Surrogate-model predictions

tetragonal Hf₂Ge(101) deposited on rhombohedral NaRhO₂(101̄4) was studied in ML-predicted r2SCAN+rVV10 (remark: this method failed a lab check: work of separation), where its interfacial work of separation equals 2.6 J m⁻². I4/mmm TiH2(112) on P-62m Pd2Ge(11-21) was studied in ML-predicted r2SCAN+rVV10, where its interfacial work of separation equals 2.26 J m⁻². a film of scandium(0001) on corundum-type gallium oxide (112̄0) was studied in ML-predicted r2SCAN+rVV10 (remark: this method failed a lab check: a work of adhesion's change between two substrates), where its interfacial work of separation equals 3.92 J m⁻². Pm-3m TiRu(111) on P63/mmc Re(10-10) was studied in ML-predicted r2SCAN+rVV10, where its interfacial work of separation equals 4.65 J m⁻².